A fitted model's guesses for real and hypothetical materials:

- amorphous Pr0.7Zr0.3ON0.43/4H-SiC insulator-semiconductor interface: ML-r2SCAN with hybrid band edges (remark: a learned potential made the glass; this method failed a lab check; 4f levels left out) conduction band offset ΔEc (positive if lower in 4H-SiC) -0.19 eV
- amorphous Ho0.8Ta0.2O1.7 on monolayer WS2: ML-r2SCAN with hybrid band edges (remark: a learned potential made the glass; this method failed a lab check; 4f levels left out) conduction band offset ΔEc (positive if lower in WS2) 2.79 eV
- amorphous Ga0.6Si0.4S1.24N0.31/4H-SiC insulator-semiconductor interface: ML-r2SCAN with hybrid band edges (remark: a learned potential made the glass; this method failed a lab check) conduction band offset ΔEc (positive if lower in 4H-SiC) 0.89 eV
- amorphous Si0.8Ga0.2O0.76N0.76/4H-SiC insulator-semiconductor interface: ML-r2SCAN with hybrid band edges (remark: a learned potential made the glass; this method failed a lab check) conduction band offset ΔEc (positive if lower in 4H-SiC) 1.48 eV
- amorphous Nb0.8Ti0.2O2.4 on AlGaAs2: ML-r2SCAN with hybrid band edges (remark: a learned potential made the glass; this method failed a lab check) conduction band offset ΔEc (positive if lower in AlGaAs2) -0.19 eV
- amorphous Hf0.8Pr0.2O1.38N0.35/4H-SiC insulator-semiconductor interface: ML-r2SCAN with hybrid band edges (remark: a learned potential made the glass; this method failed a lab check; 4f levels left out) conduction band offset ΔEc (positive if lower in 4H-SiC) 0.30 eV
- amorphous CaSiO3/Ge insulator-semiconductor interface: ML-r2SCAN with hybrid band edges (remark: a learned potential made the glass; this method failed a lab check) conduction band offset ΔEc (positive if lower in Ge) 3.43 eV
- amorphous Sc0.8Sm0.2O0.91N0.39/single-layer WSe2 insulator-semiconductor interface: ML-r2SCAN with hybrid band edges (remark: a learned potential made the glass; this method failed a lab check; 4f levels left out) conduction band offset ΔEc (positive if lower in WSe2) 2.03 eV
- amorphous Si0.8Ga0.2O1.9 on Si: ML-r2SCAN with hybrid band edges (remark: a learned potential made the glass; this method failed a lab check) conduction band offset ΔEc (positive if lower in Si) 2.13 eV
- amorphous La0.7Y0.3O1.29N0.14/Ge insulator-semiconductor interface: ML-r2SCAN with hybrid band edges (remark: a learned potential made the glass; this method failed a lab check) conduction band offset ΔEc (positive if lower in Ge) 2.12 eV
- amorphous La2O3 on SiGe: ML-r2SCAN with hybrid band edges (remark: a learned potential made the glass; this method failed a lab check) conduction band offset ΔEc (positive if lower in SiGe) 2.15 eV
- amorphous Hf0.7B0.3O1.85 on 4H-SiC: ML-r2SCAN with hybrid band edges (remark: a learned potential made the glass; this method failed a lab check) conduction band offset ΔEc (positive if lower in 4H-SiC) 1.25 eV
- amorphous Al0.8Nd0.2O0.6N0.6 on InSb: ML-r2SCAN with hybrid band edges (remark: a learned potential made the glass; this method failed a lab check; 4f levels left out) conduction band offset ΔEc (positive if lower in InSb) 2.65 eV
- amorphous Al0.7Nd0.3O0.91N0.39 on GaN: ML-r2SCAN with hybrid band edges (remark: a learned potential made the glass; this method failed a lab check; 4f levels left out) conduction band offset ΔEc (positive if lower in GaN) 1.59 eV
- amorphous Ta0.8Ti0.2O2.4/single-layer WSe2 insulator-semiconductor interface: ML-r2SCAN with hybrid band edges (remark: a learned potential made the glass; this method failed a lab check) conduction band offset ΔEc (positive if lower in WSe2) 0.10 eV
- amorphous Ta0.9Sc0.1O2.4/InP insulator-semiconductor interface: ML-r2SCAN with hybrid band edges (remark: a learned potential made the glass; this method failed a lab check) conduction band offset ΔEc (positive if lower in InP) 1.92 eV